| Compound | Space group | Functional | Estimated band gap [eV] |
|---|---|---|---|
| Ga2Fe4P3Se4S3 | P21/m, No. 11 | ML-r²SCAN | 0.0 |
| LiLaTe2 | R-3m, No. 166 | ML-r²SCAN+rVV10 | 1.4 |
| C10H21ClO7Zn | P-1 | ML-r²SCAN+rVV10 | 5.1 |
| Y2CoSi | P21/m, No. 11 | ML-r²SCAN | 0.0 |